BiCuCl2F2 (C2/c), Bi_Cu
functional: ML-HSE06
remark: further charges may be stable
transition level above valence band (0/-1): 2.42 eV

LaRh2GeN(001) surface (Cmcm)
functional: ML-r2SCAN
work function: 3.25 eV

rubidium chlorate (RbClO3) (R3m), (11-23) slab
functional: ML-r2SCAN
surface energy: 0.19 J/m2

Bi2Cu3PdO7 (P2/m)
functional: ML-r²SCANh
electronic permittivity: 6.36

Li8CaMg4 (Pm)
functional: ML-PBEsol
phonon-limited resistivity at 300 K: 13.2 μΩ cm

TaIrTe4 in bilayer form
functional: ML-r²SCAN+rVV10
remark: this method failed a lab check
work of separation: 0.353 J/m²

orthorhombic CsCuO(110)/cubic TiW(110) [bcc (110)]
functional: ML-r²SCAN+rVV10
remark: this method failed a lab check
work of separation: 0.47 J/m²

Cd4S3Se (Pmm2)
functional: ML-r²SCAN+rVV10
energy of formation: -0.77 eV/atom

Mg2CrCo3 (Cmmm)
functional: ML-r2SCAN
plasma frequency: 2.80 eV

Rb2Hf6O13 (Pbcn), T = 300 K
functional: ML-r2SCAN
isotopically pure lattice thermal conductivity: 3.7 W/(m K)

amorphous As54Sr37Ta9 oxide
functional: ML-HSE06
remark: a learned potential made the glass
predicted gap with tail states: 4.72 eV

Ca (Im-3m), dilute Si solute
functional: ML-r2SCAN
heat of solution from its element: -0.38 eV

BaSnS3 (Pnma), Sb_Sn
functional: ML-r²SCAN+rVV10 with HSE06 band edges
remark: further charges may be stable
transition level above valence band (+1/0): 1.00 eV

a-Al0.55Si0.19B0.18Mg0.08O1.419N0.091
functional: ML-r²SCAN with HSE06's shift
remark: a learned potential made the glass; this method failed a lab check
predicted Tauc gap: 5.91 eV

CaZnAg3MoF13 (C2)
functional: ML-r2SCAN
mean electron mass: 9.7 m_e

P4/nmm SrHCl(001) on Pna21 CdP2(100)
functional: ML-r²SCAN+rVV10 with HSE06 band edges
valence offset (film less substrate): -2.20 eV